ML estimates for real and hypothetical materials

Formula  Space group  Method  Result
orthorhombic TiZrSc3  No. 38  ML-DFT-r2SCAN  reflectance at 450 nm 54.8 %
cubic Cu4Zn2ScBrO8  No. 225  ML-DFT-r2SCAN  C_abs/V of a small sphere in water (400–700 nm) 10.7 μm²/μm³